Machine-learning estimates, not calculations

HfO2 (space group Pca21), C_Hf-Ta_Hf pair; ML-HSE06 (remark: shallow levels aren't counted); +3/+2 charge-state transition energy above the VBM: 0.62 eV